Estimated by a model fitted to DFT

{"compound": "GeO2", "space_group": "P42/mnm", "system": "bismuth migration by the interstitial mechanism, rutile, charge +3", "method": "estimated r2SCAN", "migration barrier [eV]": 1.76}
{"compound": "Y2O3", "space_group": "Ia-3", "system": "I on interstitial sites with charge -1, bixbyite", "method": "ML-estimated r2SCAN", "kinetic barrier to long-range diffusion [eV]": 1.45}
{"compound": "silicon", "system": "Ag in place of one Si atom paired with a Cl interstitial", "method": "ML-HSE06", "binding energy (positive if they attract) (Ag_Si(-1) + Cl_i(+1) → Ag_Si–Cl_i(0)) [eV]": 1.28}
{"compound": "o-HfO2", "space_group": "Pca21", "system": "Ca_Hf-Ca_Hf pair", "method": "estimated HSE06", "complex binding energy for total charge +1 [eV]": 0.92}
{"compound": "GaSb", "space_group": "F-43m", "system": "Cu migration by the vacancy mechanism, zinc-blende, on Ga's site, paired with a vacancy of Ga, charge -2", "method": "ML-estimated r2SCAN", "rate-limiting migration barrier [eV]": 1.53}
{"compound": "cuprite (Cu2O)", "system": "La on the Cu sublattice paired with an interstitial Be atom at nearest-neighbour distance", "method": "surrogate HSE06", "remark": "shallow levels aren't counted", "E(+2/+1) − E_VBM [eV]": 1.28}
{"compound": "HfSiO4", "space_group": "I41/amd", "system": "Te migration by the vacancy mechanism, zircon-type, on O's site, paired with a vacancy of O, charge +2", "method": "surrogate HSE06", "energy barrier for diffusion (excluding formation) [eV]": 3.43}
{"compound": "4H-SiC", "space_group": "P63mc", "system": "nearest-neighbor pair of an extra, interstitial Na atom and a C atom at an interstitial site", "method": "surrogate HSE06", "remark": "shallow levels aren't counted", "location of ε(+3/+2) above the valence band edge [eV]": 0.32}
{"compound": "Hf0.5Zr0.5O2 in hafnia's polar orthorhombic form, with Hf and Zr in alternate (001) planes", "system": "complex of one Sr atom in place of a host Zr atom and a single As atom replacing O at nearest-neighbour separation", "method": "ML-estimated HSE06", "remark": "shallow levels aren't counted", "(-1/-3) level measured from the valence band maximum [eV]": 3.05}
{"compound": "wurtzite AlN", "system": "0 state of S on the N site paired with a N vacancy", "method": "ML-estimated r2SCAN", "rate-limiting migration barrier [eV]": 5.2}
{"compound": "zinc-blende ZnS", "system": "W on Zn's site next to interstitial Li", "method": "surrogate HSE06", "fixed-charge binding energy for W_Zn(-1) + Li_i(+1) → W_Zn–Li_i(0) [eV]": 0.89}
{"compound": "quartz (SiO2)", "space_group": "P3221", "system": "Hf on the Si sublattice in the first coordination shell of P occupying one O site", "method": "ML-predicted HSE06", "remark": "shallow levels aren't counted", "depth of the +3/+2 level below the CBM [eV]": 6.63}
{"compound": "wurtzite GaN", "system": "F on the N site next to Sr replacing a Ga atom", "method": "ML-estimated HSE06", "pair binding energy (F_N(+2) + Sr_Ga(-1) → F_N–Sr_Ga(+1)) [eV]": 1.99}
{"compound": "h-BN", "space_group": "P63/mmc", "system": "C at a site normally held by N directly beside the Se_N substitutional defect", "method": "ML-predicted HSE06", "binding energy for E_F pinned at the valence band's top [eV]": 0.07}
{"compound": "IGZO", "space_group": "P2/m, no. 10", "system": "interstitial vanadium neighboring a cadmium-for-indium substitution, an ordered alloy", "method": "surrogate hybrid DFT (HSE06)", "association energy (neutral defects, positive if bound) [eV]": 3.07}
{"compound": "β-Ga2O3", "system": "Ge on Ga's site next to interstitial Mn", "method": "surrogate HSE06", "binding energy with the Fermi level at mid-gap [eV]": -0.85}
{"compound": "zinc-blende CdTe", "space_group": "F-43m", "system": "F_Te substitutional defect paired with substitutional Ni on the Cd site at nearest-neighbour distance", "method": "ML-predicted HSE06", "binding energy in the neutral charge state [eV]": 0.14}
{"compound": "β-Si3N4", "system": "substitutional Sn on the Si site next to a vacancy on the N sublattice", "method": "ML-estimated HSE06", "remark": "shallow levels aren't counted", "transition level below conduction band (-1/-3) [eV]": 1.2}
{"compound": "zinc-blende InP", "system": "As on In's site next to As on In's site", "method": "estimated HSE06", "binding energy, neutral complex from neutral partners [eV]": 0.36}
{"compound": "C", "space_group": "Fd-3m", "system": "interstitial antimony diffusion, diamond-cubic, charge +3", "method": "estimated r2SCAN", "energy barrier for diffusion (excluding formation) [eV]": 5.42}
{"compound": "zinc-blende GaAs", "space_group": "F-43m", "system": "1NN complex of the Na interstitial with an interstitial H atom", "method": "ML-estimated HSE06", "remark": "shallow levels aren't counted", "+2/0 level relative to the VBM [eV]": 0.43}
{"compound": "BAs", "space_group": "F-43m", "system": "vanadium migration by the interstitial mechanism, zinc-blende, charge +3", "method": "ML-predicted r²SCAN", "migration barrier [eV]": 2.34}
{"compound": "θ-Al2O3", "system": "titanium at an aluminum site next to interstitial chromium", "method": "ML-estimated HSE06", "remark": "shallow levels aren't counted", "transition level above valence band (+3/+2) [eV]": 1.85}
{"compound": "monoclinic ZrO2", "system": "Ca_Zr-Na_Zr pair", "method": "surrogate HSE06", "charge-neutral pair binding energy [eV]": 1.56}
{"compound": "zinc-blende SiGe", "space_group": "F-43m", "system": "P at a site normally held by Ge immediately neighbouring one In atom in place of a host Ge atom, an ordered alloy", "method": "ML-estimated HSE06", "binding energy (positive if they attract) (In_Ge(-1) + P_Ge(+1) → In_Ge–P_Ge(0)) [eV]": 0.4}
{"compound": "InGaAs2", "space_group": "P-4m2", "system": "Fe migration by the interstitial mechanism, ordered zinc-blende, charge 0", "method": "surrogate HSE06", "diffusion barrier [eV]": 0.3}
{"compound": "zinc-blende GaP", "system": "substitutional Y on the Ga site and Cl at an interstitial site on neighbouring sites", "method": "estimated HSE06", "stabilization energy of the pair in Y_Ga(0) + Cl_i(+1) → Y_Ga–Cl_i(+1) [eV]": 0.39}
{"compound": "SnO2", "space_group": "P42/mnm", "system": "vacancy-mediated Ge diffusion, rutile, on Sn's site, paired with a vacancy of Sn, charge -4", "method": "ML-r2SCAN", "hopping barrier for long-range diffusion [eV]": 2.25}
{"compound": "B4 ZnO", "system": "Ge replacing Zn neighboring vanadium in an interstitial position", "method": "estimated HSE06", "remark": "shallow levels aren't counted", "transition level below conduction band (+4/+3) [eV]": 1.3}
{"compound": "LiTaO3", "space_group": "R3c", "system": "interstitial Au atom in charge state +3, rhombohedral", "method": "ML-HSE06", "kinetic barrier to long-range diffusion [eV]": 2.23}
{"compound": "2H-MoS2", "space_group": "P63/mmc", "system": "nearest-neighbor pair of the S vacancy and Sc substituting for Mo", "method": "ML-estimated HSE06", "binding energy at E_F = the conduction band's bottom [eV]": -0.22}
{"compound": "orthorhombic Si2N2O", "system": "complex of one Se atom in place of a host N atom and a single O vacancy at nearest-neighbour separation", "method": "surrogate HSE06", "remark": "shallow levels aren't counted", "E(-2/-3) − E_VBM [eV]": 6.59}